Estimated by a model fitted to DFT

Within surrogate r2SCAN+rVV10, P4/mmm PdHg(101) on P63/mmc TiSe(10-10) is found to have an ideal work of separation (W_sep) of 1.11 J/m2.

Within surrogate r2SCAN+rVV10, LuIr2(100) on a body-centered cubic W(110) substrate is found to have an ideal work of separation (W_sep) of 4.91 J/m2.

Within surrogate r2SCAN+rVV10, LaPt2(111) on a Ba2ZnAs2(010) substrate (remark: this method failed a lab check: work of separation) is found to have an ideal work of separation (W_sep) of 1.32 J/m2.

Nb4O5(100) on a MoGe2(001) substrate was studied in surrogate r2SCAN+rVV10, where its ideal work of separation (W_sep) equals 2.98 J/m2.

Nb5Te4(110) on a ZnF2(110) substrate was studied in surrogate r2SCAN+rVV10 (remark: this method failed a lab check: work of separation), where its ideal work of separation (W_sep) equals 0.68 J/m2.

Within surrogate r2SCAN+rVV10, V(111) on a SiS2(100) substrate (remark: this method failed a lab check: work of separation) is found to have an ideal work of separation (W_sep) of 2.86 J/m2.

Within surrogate r2SCAN+rVV10, AgYTe2(001) on a triclinic HfZrO4(001) [baddeleyite (001)] substrate is found to have an ideal work of separation (W_sep) of 1.06 J/m2.

ZrB2(10-11) on a NbTe4(100) substrate was studied in surrogate r2SCAN+rVV10, where its ideal work of separation (W_sep) equals 1.19 J/m2.

Within surrogate r2SCAN+rVV10, YbIn(110) on a GdNbO4(010) substrate (remark: this method failed a lab check: work of separation) is found to have an ideal work of separation (W_sep) of 1.07 J/m2.

Within surrogate r2SCAN+rVV10, KCl(100) on a Bi12SiO20(100) substrate is found to have an ideal work of separation (W_sep) of 0.37 J/m2.

P6322 Ni3N(0001) on P6/mmm VB2(10-11) was studied in surrogate r2SCAN+rVV10, where its ideal work of separation (W_sep) equals 4.21 J/m2.

Within surrogate r2SCAN+rVV10, Zr2Ni(110) on a Ra(110) substrate is found to have an ideal work of separation (W_sep) of 1.39 J/m2.

YB2(10-11) on a CoSn2(101) substrate was studied in surrogate r2SCAN+rVV10, where its ideal work of separation (W_sep) equals 1.98 J/m2.

Within surrogate r2SCAN+rVV10, Cd(0001) on an YIr2(111) substrate is found to have an ideal work of separation (W_sep) of 2.41 J/m2.

Within surrogate r2SCAN+rVV10, Ta-terminated ε-TaN-type TaN(0001) with an Ir(111) overlayer (remark: this method has passed no lab check, and failed one on pairs that react) is found to have a separation work of 6.69 J/m2.

Pnma IrGe(001) on R-3m SrSn2As2(0001) was studied in surrogate r2SCAN+rVV10, where its ideal work of separation (W_sep) equals 1.24 J/m2.

Within surrogate r2SCAN+rVV10, NiSi(011) with a CuAu(101) overlayer (remark: this method has passed no lab check, and failed one on pairs that react) is found to have a separation work of 2.61 J/m2.

Within surrogate r2SCAN+rVV10, P63/mmc Hf2S(0001) on Fm-3m PbSe(100) (remark: this method failed a lab check: work of separation) is found to have an ideal work of separation (W_sep) of 2.74 J/m2.

Within surrogate r2SCAN+rVV10, ErMg(111) on a rhombohedral MoS2(0001) substrate (remark: this method failed a lab check: work of separation) is found to have an ideal work of separation (W_sep) of 1.83 J/m2.

Within surrogate r2SCAN+rVV10, Pm-3m HfIr3(111) on I4/mcm CuAl2(110) is found to have an ideal work of separation (W_sep) of 4.79 J/m2.

AgCl(100) on a CuPN2(101) substrate was studied in surrogate r2SCAN+rVV10, where its ideal work of separation (W_sep) equals 1.4 J/m2.

Within surrogate r2SCAN+rVV10, cubic C(111) on a Cu2O(110) substrate is found to have an ideal work of separation (W_sep) of 1.25 J/m2.

In(101) on RuO2(101) (rutile structure) was studied in surrogate r2SCAN+rVV10 (remark: this method has passed no lab check, and failed one on pairs that react), where its separation work equals 1.58 J/m2.

Pd3Te2(010) on a BaMg2P2(0001) substrate was studied in surrogate r2SCAN+rVV10 (remark: this method failed a lab check: work of separation), where its ideal work of separation (W_sep) equals 1.73 J/m2.

P63/mmc Na3Sb(0001) on P63mc CdBr2(0001) [4H polytype] was studied in surrogate r2SCAN+rVV10, where its ideal work of separation (W_sep) equals 0.31 J/m2.

hexagonal La(0001) on a Ta(110) substrate was studied in surrogate r2SCAN+rVV10, where its ideal work of separation (W_sep) equals 2.85 J/m2.

Co2B(110) on an Y3Ge5(010) substrate was studied in surrogate r2SCAN+rVV10, where its ideal work of separation (W_sep) equals 3.32 J/m2.

CuPN2(110) on a CuAlS2(101) substrate was studied in surrogate r2SCAN+rVV10, where its ideal work of separation (W_sep) equals 1.15 J/m2.

Within surrogate r2SCAN+rVV10, PbClF(001) on a CuSbS2(001) substrate is found to have an ideal work of separation (W_sep) of 0.25 J/m2.

Hf3AlN(001) on a TiN(100) substrate was studied in surrogate r2SCAN+rVV10, where its ideal work of separation (W_sep) equals 2.17 J/m2.

Rh(111) on a Ti6Ge5(110) substrate was studied in surrogate r2SCAN+rVV10, where its ideal work of separation (W_sep) equals 5.03 J/m2.

P63mc CdS(0001)A on F-43m ZnTe(111)A was studied in surrogate r2SCAN+rVV10, where its ideal work of separation (W_sep) equals 0.7 J/m2.